Crystal; Symmetry; Case; Method; Remark; Result
Cd3Zr deposited on HfSiO4, with 4.5 interfacial O atoms per nm²; -; -; ML-r2SCAN meta-GGA; "a learned potential made the glass; this method failed a lab check"; effective workfunction Φ_eff 4.40 eV
tetragonal FeMg4Pt15; P4/mmm, No. 123; Mg/Fe site exchange, charge: 0; ML-r2SCAN meta-GGA; -; energy required to interchange two atoms on nearby lattice sites -0.13 eV
monoclinic O7SrTi3; P2_1/m, No. 11; (100) face; an ML model of the study of adsorption in HSE06 (starting from r2SCAN's structures); -; CO adsorption energy (HSE06) -0.31 eV
half-Heusler RuSbTa; -; Sn substitutional on Sb; ML-HSE06 hybrid DFT; further charges may be stable; acceptor ionization energy (-/0) 0.00 eV